Approximate values from a learned model for known or invented materials.

[ML-r2SCAN] Ca2Zn3As10Cl10 (P-1): shear modulus = 7.1 GPa
[ML-r²SCAN+U] Cs4CuTeO6 (P-1): shear modulus = 14.4 GPa